{"compound": "Sc2HfCu", "space_group": "#123", "method": "ML-r2SCAN meta-GGA", "Drude plasma frequency [eV]": 3.61}